These calculated values have been blurred a little, so none is exact.

With approximate HSE06, the complex binding energy (positive means attraction) for Fermi level at the conduction band minimum for N_O–Ge_In in cubic indium sesquioxide is 0.5 eV.
For reference, the approximate r2SCAN energy to transfer the dopant from the GaAs interior to the interface for Mn in place of Ga or In at the interface of In0.25Ga0.75As on GaAs(001) (1.56×10¹⁴ per cm²) is -0.23 eV.
Modelling the Ge/Si0.25Ge0.75(001) heterojunction with Li incorporated interstitially at the interface (1.59×10¹⁴ cm⁻²) (remark: the alloy is an ordered stand-in) with approximate HSE06, one finds that the solute segregation energy ΔE_seg referenced to a bulk-like site in Ge is -0.08 eV.
In approximate r2SCAN+rVV10 with HSE06 band edges, the valence band discontinuity ΔE_v (positive if higher in BN) associated with BN(110) (F-43m) grown on InSb(110) (F-43m) is -2.17 eV.
Approximate r2SCAN+rVV10 with HSE06 band edges predicts the conduction band discontinuity ΔE_c (positive if higher in Mo0.25W0.75Te2) for a bilayer with Mo0.25W0.75Te2 on top of SnS to be about -0.94 eV.
The short answer is that the approximate HSE06 migration barrier in the (0 0 1) plane for migration of the B interstitial in gallium(III) nitride (GaN) (3+ charge state) is 1.5 eV.
The complex binding energy (positive means attraction) for neutral pair from neutral constituents obtained with approximate HSE06 for H_i–V_Mo in molybdenite (molybdenum(IV) sulfide) (P63/mmc) is 1.9 eV.
The approximate r2SCAN (VASP, on a learned potential's structure, cutoff ev: 450, mesh ang: 32, semicore: True) result for the average segregation energy per defect of a Σ5(310) rhodium grain boundary with boron occupying interstitial position 1 is about -1.08 eV.
The predicted migration energy (E_m) for three-dimensional transport for migration of the Ga interstitial in garnet Y3Al5O12 (Ia-3d, 3+ charge state), using approximate r2SCAN, is 0.94 eV.
The approximate HSE06 data give the metastable E_c − ε(+1/0) for As_Ga–As_Ga in gallium(III) arsenide (GaAs) (remark: the host may rearrange around As_Ga–As_Ga(0)) as about 0.95 eV.
Using approximate HSE06, we find that the E_c − ε(+6/+4) for C_O in A-type lanthanum(III) oxide (remark: the host may rearrange around C_O(+6); C_O(+6) may not be converged; the host may rearrange around C_O(+4)) is about 2.63 eV.
